Estimates for ideal, clean interfaces

Calculations on Pm-3m LaB6 (111) deposited on P6/mmm ThIr5 (0001) with ML-r2SCAN+rVV10 yield a work of separation of 3.71 J/m².
Calculations on Pm-3m BaSnO3 (100) deposited on Fm-3m Rb2Se (111) with ML-r2SCAN+rVV10 yield a work of separation of 0.57 J/m².
Calculations on R-3m KNdS2 (10-14) deposited on Fm-3m NaBr (100) with ML-r2SCAN+rVV10 yield a work of separation of 0.57 J/m².
Calculations on P42/mnm MgH2 (101) deposited on Fd-3m Ge (111) with ML-r2SCAN+rVV10 yield a work of separation of 1.06 J/m².
With ML-r2SCAN+rVV10, we obtain for P42/mnm RuO2 (100) deposited on Fm-3m KBr (110) (remark: this method failed a lab check: work of separation) a work of separation of 0.43 J/m².
With ML-r2SCAN+rVV10, we obtain for Fm-3m ThO2(110) on P4/nmm LaOBr(001) a work of separation of 0.38 J/m².
Calculations on Al(111) on Mo-ended Mo3Si(110) (A15 structure) with ML-r2SCAN+rVV10 (remark: this method has passed no lab check, and failed one on pairs that react) yield a work of separation of 4.25 J/m².
With ML-r2SCAN+rVV10, we obtain for Im-3m Cs (100) deposited on Pm-3m YMg (100) a work of separation of 0.48 J/m².
Calculations on Fm-3m Cu(111) on P-3m1 MgI2(0001) with ML-r2SCAN+rVV10 (remark: this method failed a lab check: work of separation) yield a work of separation of 0.34 J/m².
With ML-r2SCAN+rVV10, we obtain for P4/nmm ZrSiSe (001) deposited on C2/m TaSb2 (10-1) a work of separation of 0.46 J/m².
Calculations on Pm-3n Nb3Pt (110) deposited on P4/nmm LaCuOSe (100) with ML-r2SCAN+rVV10 (remark: this method failed a lab check: work of separation) yield a work of separation of 2.45 J/m².
Calculations on P-6m2 ZrTe (10-11) deposited on Im-3m W (100) with ML-r2SCAN+rVV10 yield a work of separation of 3.41 J/m².
Calculations on Fm-3m ThN (100) deposited on I41/amd YSi2 (001) with ML-r2SCAN+rVV10 yield a work of separation of 2.1 J/m².
Calculations on Pm-3m YbIn(110) on P4/nmm CaHBr(001) with ML-r2SCAN+rVV10 (remark: this method failed a lab check: work of separation) yield a work of separation of 0.34 J/m².
Calculations on P63/mmc Ti3AlC2 (0001) deposited on I4122 CdAs2 (100) with ML-r2SCAN+rVV10 (remark: this method failed a lab check: work of separation) yield a work of separation of 3.34 J/m².
Calculations on P63/mmc Tc (0001) deposited on Cmcm Pd3S (001) with ML-r2SCAN+rVV10 yield a work of separation of 3.29 J/m².
Calculations on Pmn21 Cu2CdSiS4(010) on R-3m Sb2Te3(0001) with ML-r2SCAN+rVV10 yield a work of separation of 0.29 J/m².
With ML-r2SCAN+rVV10, we obtain for Pm-3m Sr3SnO (100) deposited on Pnma IrSi (011) a work of separation of 2.26 J/m².
Calculations on P4132 Mo3Al2C (100) deposited on P63/mmc TiSe (10-10) with ML-r2SCAN+rVV10 yield a work of separation of 2.77 J/m².
With ML-r2SCAN+rVV10, we obtain for Fd-3m YNi2(110) on R3m RbIO3(11-20) (remark: this method failed a lab check: work of separation) a work of separation of 4.35 J/m².
Calculations on Fm-3m VH2(110) on I-4 Zr3Te(110) with ML-r2SCAN+rVV10 yield a work of separation of 3.8 J/m².
With ML-r2SCAN+rVV10, we obtain for F-43m CdTe (110) deposited on F-43m ZnSe (110) a work of separation of 0.19 J/m².
With ML-r2SCAN+rVV10, we obtain for P2/c ScNbO4 (010) deposited on I-42d CuBS2 (101) a work of separation of 0.86 J/m².
With ML-r2SCAN+rVV10, we obtain for P6/mmm AlB2 (0001) deposited on Fd-3m Si (111) (remark: this method failed a lab check: work of separation) a work of separation of 2.18 J/m².